trigonal LiNiF₆ (space group P-31c)
functional: ML-DFT-r2SCAN
hydrostatic bulk modulus: 32 GPa

triclinic NiVO₃ (space group P-1)
functional: ML-r2SCAN+U
hydrostatic bulk modulus: 198 GPa